# Neural-network predictions for known or invented materials (not calculations)

Q: What does ML-HSE06 give for KAgZrTe3 (space group P21/m)?
A: The optical permittivity ε_opt is 8.6.

Q: What does ML-r2SCAN give for B2 C2 Cs1 Li1 (space group P6_3/mmc, hexagonal)?
A: The clamped-ion permittivity ε∞ computed with the r2SCAN functional is 9.0.

Q: What does ML-r2SCAN+U and HSE06 give for orthorhombic GdTiO3?
A: The optical permittivity ε_opt is 4.90.

Task: estimate the ML-r2SCAN result for ScB3O6 (space group C2).
Answer: optical permittivity ε_opt 2.78

Task: estimate the ML-r2SCAN and r2SCAN+rVV10 result for Al2 Mg2 Pb1 S3 Te3 (space group Amm2, orthorhombic).
Answer: optical permittivity ε_opt 6.51

Q: What does ML-r2SCAN give for Ni6 O17 V2 W2 (space group R32, rhombohedral)?
A: The optical permittivity ε_opt is 4.52.

Q: What does ML-r2SCAN+U and HSE06 give for ScFe(BO3)2 (space group P63mc)?
A: The optical permittivity ε_opt is 3.82.

Task: estimate the ML-HSE06 result for BaYSiH (space group P3m1).
Answer: optical permittivity ε_opt 13.4